Task: estimate the ML-DFT-r2SCAN result for Sr/Zr-doped TeO$_2$ glass (16 cation % Sr and 3 cation % Zr) (remark: a learned potential made the glass).
Answer: static relative permittivity 19.8

Task: estimate the ML-DFT-r2SCAN result for aluminum-nitrogen-oxygen glass (56 at.% Al, 38 at.% N and 6 at.% O, mass density 2.589 g cm⁻³) (remark: a learned potential made the glass).
Answer: static relative permittivity 8.6